| Compound | Symmetry | Method | Result |
|---|---|---|---|
| Sr3Mg3Fe2Pb16W8O48 | P-1, triclinic | ML-r2SCAN+U | volume 14.1 Å³/atom |
| ordered Cs1.25K0.375Rb0.375ClF | Pm, monoclinic | ML-r2SCAN+rVV10 | distance to the next conduction band 0.52 eV |